Predictions of a model fitted to DFT for real and hypothetical materials:

triclinic Re7PCl7O22F in P-1, #2 by ML-r2SCAN+rVV10 => vibrational contribution to the free energy at 50 K 71.4 meV/atom
monoclinic PdV2Se6 in C2/m, #12 by ML-r2SCAN+rVV10 => C12 21 GPa
rhombohedral RePbF6 in R-3, #148 by ML-r²SCAN => spontaneous magnetization 0.116 T
Zn3MoN4 in Pmn21, P on Mo's site by ML-r2SCAN, against HSE06's band edges => deepest defect level measured from the nearest band edge 0.449 eV